Formula	Space group	Theory	Site magnetic moment (max.) [μB]
Sn3Cr2Sr2GeS12	C2/c	ML-HSE06	3.08
AlOsSb	Cmce	ML-r2SCAN	0.240
Eu5Se2O12	C2/m	ML-r2SCAN	6.4
CoTcTi2	Fm-3m	ML-r2SCAN	0.89
Y5Pu2O12	C2/m	ML-r2SCAN+rVV10	3.15
Rh9Co10Ga5	R-3m	ML-r2SCAN	2.17
Ru16BiSr7O48	P31m	ML-r2SCAN	1.43
CuAs2O4	P42/mbc	ML-r2SCAN	0.66
Mn11Ge5O24	P1	ML-HSE06	4.1
MnMg3Te4	Pmm2	ML-HSE06	4.6
ZnCoS4C4N4	R3m	ML-r2SCAN+rVV10	2.35
Ra4Y7Lu3Pu2O24	P1	ML-r2SCAN+U	2.68
Sc2Cu5O8	Cmmm	ML-HSE06	0.62
Zn3GdO4	P3	ML-r2SCAN	7.0
Fe3CrSi4	P21	ML-r2SCAN	1.63
LiAlCo2Ge2	P-42m	ML-r2SCAN	0.58
Ru15Nb2Ti10Ta3	P21/m	ML-r2SCAN	0.311
VSn3AlLiO8	R3m	ML-r2SCAN+U	1.30
AgEuW2O8	P1	ML-r2SCAN+U	6.1
Pt3IrRh2OsNi2Cr	P4mm	ML-r2SCAN	2.39
CeLaLi2F8	I-4	ML-r2SCAN+U+rVV10	0.98
FeNaF4	P21/c	ML-r2SCAN+U	4.1
Cu2TiO4	I41/amd	ML-HSE06	0.70
ScZn2B4Ru6	Pnma	ML-r2SCAN	0.285